Estimated by a model fitted to DFT

{"compound": "tetragonal CuAl2(110) on top of hexagonal Pd2Si(10-10)", "method": "estimated r2SCAN+rVV10", "W_sep [J/m²]": 2.93}
{"compound": "Pbcn Rh2O3(010) on P-3m1 CaMg2Sb2(10-11)", "method": "estimated r2SCAN+rVV10", "W_sep [J/m²]": 1.76}